Estimates only: a machine-learned model predicted what each named method would give, and no value below is a calculation or measurement. Some random noise has been added.

The estimated r²SCAN+rVV10 data give the work of separation (relaxed, with the impurity staying on whichever surface gives the lower energy) for an interface holding 1.2e15 O atoms per square centimetre between platinum(111) and calcium fluoride (111) (fluorite type) (remark: this method failed a lab check: a work of adhesion's change between two substrates) as about 0.3 J/m2.
For the binding energy (positive if they attract) (between neutral defects) of S on Te's site next to interstitial Nb in zinc-blende CdTe (F-43m), estimated HSE06 hybrid DFT yields 0.4 eV.
Method: estimated HSE06 hybrid DFT; property: pairing energy for neutral pair from neutral constituents (positive if bound); structure: the Cr(i)–Cr(Ge) pair in zinc-blende Si0.5Ge0.5 (No. 216, an ordered alloy); value: 2.59 eV.
Here the interfacial segregation energy (energy at the preferred interface site, taking the semiconductor interior as zero) for the Cr_i defect where ScNi2Ga (relaxed from COD 1523490) meets silicon(001) (remark: an idealized interface) is given by estimated r2SCAN meta-GGA as -1.9 eV.
The value we adopt for the estimated HSE06 hybrid DFT E_b (neutral defects, positive = bound) of a pair made of a Sb substitutional and a Ti interstitial defect in diamond-cubic germanium (Fd-3m, no. 227) is 0.8 eV.
Note on a Mg–Si defect pair (MgB–SiN) in zincblende boron nitride: binding energy (positive if they attract) (between neutral defects) with estimated HSE06 hybrid DFT is about 1.3 eV.
For a vacancy whose nearest neighbours include three Se and one Al in diamond cubic Si (Fd-3m) (remark: all defects neutral), the total vacancy-dopant binding energy expected from estimated HSE06 hybrid DFT is 8.86 eV.
When an extra vanadium atom on the monolayer as a nearest neighbour of the Sc adatom in molybdenum disulfide monolayer is treated with estimated HSE06 hybrid DFT, the complex binding energy (sum of the two neutral formation energies minus that of the neutral pair) is about 1.24 eV.
If you need the work of separation (relaxed separated slabs minus the joined interface, per unit area, with the impurity on its preferred side) for an overlayer of nickel(111) on hafnium oxide (001) (baddeleyite structure) with Cr at a dose of 1.3e15 cm^-2 at the buried interface (remark: this method failed a lab check: a work of adhesion's change between two substrates), estimated r²SCAN+rVV10 gives 2.4 J/m2.
Here the pairing energy (neutral defects, positive means attraction) for Se on O's site next to interstitial vanadium in alpha-quartz GeO2 (P3121) is given by estimated HSE06 hybrid DFT as -0.10 eV.
Checked the estimated r2SCAN meta-GGA interface segregation energy for one Sb atom in place of a host Si atom placed at the titanium trialuminide-on-silicon(111) interface (remark: an idealized interface) and got about -1.03 eV.
For a Hf–Mo defect pair (Hf_Ga–Mo_i) in gallium antimonide-I, the complex binding energy for neutral pair from neutral constituents (> 0 is attractive) expected from estimated HSE06 hybrid DFT is 1.01 eV.
